Machine-learning estimates, not calculations

* tetragonal CuAl2(110) on orthorhombic SrCaGe(001): surrogate r2SCAN+rVV10 (remark: this method failed a lab check: work of separation) ideal work of separation (W_sep) 1.7 J/m^2